Estimates, from a fitted model

Table. ML-estimated thermal conductivity k [W/(m K)].
BaGe2B2O8 3.4
SrSbPd 20
Zn0.92Be0.08Se 6.0
Hf3Te 4.3
Gd3In5O12 5.8
CuBiSeCl2 0.8
SrF1.9Cl0.1 4.1
Tl3AsO3 0.77
K2V8Ge2TeS16 1.5
Ba3SnS5 (Pnma) 0.9
IrSn3 (Im-3) 9
Cu3NbS3.7Se0.3 3.2
LaSnTaO6 4.0
AsF3 1.3
NiSb3 21
NaBiTe1.95S0.05 0.57